Surrogate-model predictions

{"compound": "CsCl-type LiTl(110)/cubic ScNiSb(110) junction", "method": "ML-r2SCAN+rVV10", "remark": "this method failed a lab check: work of separation", "ideal work of separation (W_sep) [J m⁻²]": 1.63}
{"compound": "Pm-3m Pd3Sn(110) on I4/mcm Mo2B(001)", "method": "ML-r2SCAN+rVV10", "ideal work of separation (W_sep) [J m⁻²]": 4.01}
{"compound": "tetragonal SnF₄(001)/hexagonal WS₂(0001) junction", "method": "ML-r2SCAN+rVV10", "ideal work of separation (W_sep) [J m⁻²]": 0.19}
{"compound": "trigonal BeF₂(101̄0)/rhombohedral GaF₃(011̄2) junction", "method": "ML-r2SCAN+rVV10", "ideal work of separation (W_sep) [J m⁻²]": 1.91}
{"compound": "monoclinic TaS₃(101̄)/α-Ti₂Se(100) junction", "method": "ML-r2SCAN+rVV10", "ideal work of separation (W_sep) [J m⁻²]": 3.46}
{"compound": "fcc Au(111)/c-BN(111)B junction", "method": "ML-r2SCAN+rVV10", "remark": "this method failed a lab check: work of separation", "ideal work of separation (W_sep) [J m⁻²]": 1.45}
{"compound": "cubic CoGa(110)/perovskite Ti₃AlC(111) junction", "method": "ML-r2SCAN+rVV10", "ideal work of separation (W_sep) [J m⁻²]": 3.88}
{"compound": "MoSi2-type TaNi₂(001)/fcc Al(110) junction", "method": "ML-r2SCAN+rVV10", "ideal work of separation (W_sep) [J m⁻²]": 3.93}
{"compound": "Fm-3m PbS(100) on F-43m AlSb(100)", "method": "ML-r2SCAN+rVV10", "ideal work of separation (W_sep) [J m⁻²]": 0.83}
{"compound": "B₂₇-TiB(101)/bcc Mo(110) junction", "method": "ML-r2SCAN+rVV10", "ideal work of separation (W_sep) [J m⁻²]": 4.88}
{"compound": "Pm-3n W(100) on I-42d ZnGeAs2(100)", "method": "ML-r2SCAN+rVV10", "remark": "this method failed a lab check: work of separation", "ideal work of separation (W_sep) [J m⁻²]": 3.15}
{"compound": "Pm-3m HoMg(100) on Fm-3m NaF(100)", "method": "ML-r2SCAN+rVV10", "remark": "this method failed a lab check: work of separation", "ideal work of separation (W_sep) [J m⁻²]": 0.56}
{"compound": "tetragonal CoPt(101)/monoclinic NbSb₂(101̄) junction", "method": "ML-r2SCAN+rVV10", "ideal work of separation (W_sep) [J m⁻²]": 2.17}
{"compound": "cubic ZrIr₃(100)/tetragonal NbPd₃(001) junction", "method": "ML-r2SCAN+rVV10", "ideal work of separation (W_sep) [J m⁻²]": 7.45}
{"compound": "cubic Nb₃Sn(110)/orthorhombic ZrPtGe(100) junction", "method": "ML-r2SCAN+rVV10", "ideal work of separation (W_sep) [J m⁻²]": 4.19}
{"compound": "P6/mmm YSi2(10-10) on Fm-3m Rb2TeCl6(110)", "method": "ML-r2SCAN+rVV10", "remark": "this method failed a lab check: work of separation", "ideal work of separation (W_sep) [J m⁻²]": 0.24}
{"compound": "cubic DyH₂(111)/cubic Ir(110) junction", "method": "ML-r2SCAN+rVV10", "ideal work of separation (W_sep) [J m⁻²]": 3.77}
{"compound": "cubic ZrRh₃(100)/bcc Li(110) junction", "method": "ML-r2SCAN+rVV10", "ideal work of separation (W_sep) [J m⁻²]": 3.04}
{"compound": "P-62m SrP(10-10) on R-3m NaLuS2(10-14)", "method": "ML-r2SCAN+rVV10", "ideal work of separation (W_sep) [J m⁻²]": 1.1}
{"compound": "Pm-3n V3Sn(111) on Fm-3m Cs2TeBr6(111)", "method": "ML-r2SCAN+rVV10", "remark": "this method failed a lab check: work of separation", "ideal work of separation (W_sep) [J m⁻²]": 1.24}
{"compound": "P6/mmm ThNi2(0001) on Im-3m W(110)", "method": "ML-r2SCAN+rVV10", "ideal work of separation (W_sep) [J m⁻²]": 4.92}
{"compound": "cubic Fe(110)/monoclinic YTaO₄(111̄) junction", "method": "ML-r2SCAN+rVV10", "remark": "this method failed a lab check: work of separation", "ideal work of separation (W_sep) [J m⁻²]": 1.38}
{"compound": "B2 TiTc(111)/fcc Pt(111) junction", "method": "ML-r2SCAN+rVV10", "ideal work of separation (W_sep) [J m⁻²]": 5.24}
{"compound": "R-3m SrSn2As2(0001) on P63mc CdSe(0001)B", "method": "ML-r2SCAN+rVV10", "remark": "this method failed a lab check: work of separation", "ideal work of separation (W_sep) [J m⁻²]": 0.57}